Surrogate-model predictions

formula & theory & remark & work of separation [J m-2] \\
\hline
BaTe$_{2}$(112) grown on CdCN$_{2}$(01$\bar{1}$2) & ML-predicted r2SCAN+rVV10 & - & 0.62 \\
Fm-3m Al(100) on Fd-3m PrMg2(111) & ML-predicted r2SCAN+rVV10 & - & 2.13 \\
CaSe(100) grown on Sr$_{2}$In$_{2}$O$_{5}$(100) & ML-predicted r2SCAN+rVV10 & - & 1.07 \\
Rh(001) on KBr(001) (rock salt structure) & ML-predicted r2SCAN+rVV10 & this method failed a lab check: a work of adhesion's change between two substrates & 0.63 \\
P4/mmm TiAl(001) on Pnma CoB(210) & ML-predicted r2SCAN+rVV10 & - & 5.16 \\
RhSi(111) grown on ThRh$_{3}$(111) & ML-predicted r2SCAN+rVV10 & - & 3.99 \\
NiGe(101) grown on NiAl(111) & ML-predicted r2SCAN+rVV10 & - & 3.37 \\
NbC(100) grown on TiN(100) & ML-predicted r2SCAN+rVV10 & - & 1.27 \\
NbAs(101) grown on PbTe(100) & ML-predicted r2SCAN+rVV10 & this method failed a lab check: work of separation & 1.34 \\
Pm-3n V3Ge(110) on Pm-3n V3Sb(110) & ML-predicted r2SCAN+rVV10 & - & 6.53 \\
Ir$_{2}$P(100) grown on PtS(101) & ML-predicted r2SCAN+rVV10 & this method failed a lab check: work of separation & 2.52 \\
Fd-3m TiW(100) [bcc (100)] on P6/mmm HfB2(10-11) & ML-predicted r2SCAN+rVV10 & - & 4.06 \\
TaIr$_{3}$(110) grown on SrTl(110) & ML-predicted r2SCAN+rVV10 & - & 3.29 \\
Mg-terminated MgB$_{2}$(0001) covered by Nb(110) & ML-predicted r2SCAN+rVV10 & this method has passed no lab check, and failed one on pairs that react & 2.86 \\
I41/a SrAu2O4(110) on P42/mnm GeO2(101) & ML-predicted r2SCAN+rVV10 & - & 1.95 \\
Cu$_{2}$CdSiSe$_{4}$(010) grown on Ga$_{2}$Te$_{5}$(100) & ML-predicted r2SCAN+rVV10 & - & 0.3 \\
Mo$_{3}$Ge(111) grown on SrMg$_{2}$N$_{2}$(0001) & ML-predicted r2SCAN+rVV10 & this method failed a lab check: work of separation & 2.72 \\
MgB$_{2}$(10$\bar{1}$1) covered by V(110) & ML-predicted r2SCAN+rVV10 & this method has passed no lab check, and failed one on pairs that react & 4.37 \\
R-3m Sr2NI(10-14) on I-42d CuBSe2(110) & ML-predicted r2SCAN+rVV10 & - & 0.49 \\
Ta$_{2}$Ni(110) grown on Li$_{2}$CN$_{2}$(101) & ML-predicted r2SCAN+rVV10 & this method failed a lab check: work of separation & 1.3 \\
NdCd(111) grown on TbMg(111) & ML-predicted r2SCAN+rVV10 & - & 2.41 \\
Li(110) grown on Ta$_{5}$Si$_{3}$(110) & ML-predicted r2SCAN+rVV10 & - & 2.31 \\
Cu$_{3}$TaSe$_{4}$(100) grown on Ba$_{2}$ZrS$_{4}$(001) & ML-predicted r2SCAN+rVV10 & - & 0.74 \\
BaTe(100) grown on InTaO$_{4}$(010) & ML-predicted r2SCAN+rVV10 & - & 1.34 \\